However they are worded, all statements below give machine-learned estimates of the named method's results, not calculations or measurements. Some random noise has been added.

In this work, the bulk-to-interface transfer energy (dopant energy at the best interface site minus that in the semiconductor) for interstitial Pd at the interface that Si(001) forms with Mg (remark: an idealized interface) at the ML-r2SCAN level is about -2.0 eV.
For Ta on Ge's site next to interstitial B in diamond-cubic Ge (Fd-3m), the E_bind (neutral defects, positive = bound) at the ML-HSE06 level of theory is 2.0 eV.
[ML-r2SCAN] The segregation energy (final minus initial energy as the dopant leaves the semiconductor interior for the best interface site) for S on the Si sublattice in the interfacial region of PtSi/SiGe(110) (remark: an idealized interface) is about -2.12 eV.
We report the ML-r2SCAN impurity-modified work of separation for Nb(110) on rock salt-structured HfN(110) with S at a dose of 9.8e14 cm^-2 between them (remark: not checked against measurements) as 2.2 J m-2.
With exchange and correlation described by ML-HSE06, the binding energy (positive if they attract) (between neutral defects) for Ga_Ge–Li_Ge in zinc-blende Si0.5Ge0.5 (alloy in an ordered configuration) is about 0.2 eV.
The Eb (energy released on pairing) for neutral defects that ML-HSE06 assigns to a Cl_S-Ti_W pair in 2H-tungsten disulfide is 1.8 eV.
If ML-r2SCAN is used for B at a site normally held by Si at the plane of contact between VRh3 and Si(111) (remark: an idealized interface), the resulting segregation energy per dopant atom is -0.12 eV.
Density functional theory with ML-HSE06 puts the complex binding energy (neutral defects, positive = bound) for the antimony–manganese complex (Sb_Si–Mn_Si) in zincblende Si0.5Ge0.5 (long-range-ordered alloy) at 1.6 eV.
Using ML-HSE06, we find that the neutral-interstitial binding energy for the Ti_i defect added to a vacancy decorated with three N on adjacent substitutional sites in Si-I is 1.5 eV.
Note that the ML-r2SCAN work of separation (relaxed, with the impurity staying on whichever surface gives the lower energy) for an overlayer of Sb(0001) on Nb-terminated aluminium diboride-structured NbB2(0001) with 5.5e14 atoms/cm² of Cl at the buried interface (remark: not checked against measurements) is 0.07 J m-2.
For the pair binding energy (positive = bound) for neutral pair from neutral constituents of the V(Sc)–O(i) complex in C-type Sc2O3, ML-HSE06 yields about 2.56 eV.
In ML-HSE06, the binding energy (positive if they attract) (between neutral defects) associated with the Te_{O}–N_{O} complex in anatase (TiO2) is about 1.2 eV.
For an interface between Sb and Si(111) containing one Al atom in an interstitial position (remark: an idealized interface), the interfacial segregation energy (energy at the preferred interface site, taking the semiconductor interior as zero) at the ML-r2SCAN level of theory is -2.6 eV.
For a vacancy of S next to interstitial Sc in zinc-blende ZnS (F-43m), the binding energy (positive if they attract) (between neutral defects) expected from ML-HSE06 is 2.5 eV.
If ML-r2SCAN+rVV10 is used for Hf(0001) on FeSi-structured CoSi(001) with 1/2 ML of F between them (remark: this method has passed no lab check, and failed one on pairs that react), the resulting film-substrate work of separation (including relaxation, with the impurity remaining on the surface where it is more stable) is 3.4 J m-2.
The work of separation (relaxed separated slabs minus the joined interface, per unit area, with the impurity on its preferred side) obtained with ML-r2SCAN+rVV10 for the W(110)/niobium monoxide-structured NbO(110) junction incorporating Cl at a dose of 1.4e15 cm^-2 (remark: this method has passed no lab check, and failed one on pairs that react) is 1.9 J m-2.
